# Surrogate-model predictions (not simulated directly)

| crystal | space group | case | functional | result |
|---|---|---|---|---|
| SmMnAsO | P4/nmm | temp. 300 K | ML-r²SCAN | phonon thermal conductivity (κph) 10.4 W m⁻¹ K⁻¹ |
| Sc2AgCrO6 | C2 | - | ML-r²SCAN | predicted V(dE_g/dV) 0.13 eV |
| Zr6RhPd | I4/mmm | - | ML-r²SCAN | smallest principal value of unscreened ħω_p 3.31 eV |
| C₁₂H₃₄Cl₂Fe₄O₂P₂Pt | P1̄ | - | ML-r²SCAN+rVV10 | TD 261 K |
| CdBeSe₂ | P4̄m2 | (112) surface plane | ML-r²SCAN+rVV10 | isotropic part of the surface stress tensor (positive for tension) 0.38 N/m |
| Zr₆Zn₅Ga | Cmmm | - | ML-r²SCAN | 450 nm reflectance 54.1 % |
| NaTiSn3O2 | Pmmm | - | ML-r²SCAN | solar absorptance at zero transmittance 40.2 % |
| Mg₄Zr₉Nb₂BN₁₇ | C2/m | - | ML-r²SCAN | L* (CIELAB colour) 50.9 |
| Bi₂SrPdO₆ | C222 | - | ML-r²SCAN | phonon free energy at 100 K 49.4 meV per atom |
| Ba₃Sn₂BiO₉ | P3̄m1 | - | ML-r²SCAN | cohesive energy 4.99 eV atom⁻¹ |
| NaZr₂AsTe₂ | R3̄m | - | ML-r²SCAN+rVV10 | predicted band gap including spin-orbit coupling 0.00 eV |
| YPdGa | Cc | - | ML-r²SCAN | absorptive part of the interband relative permittivity at 3 eV 9.7 |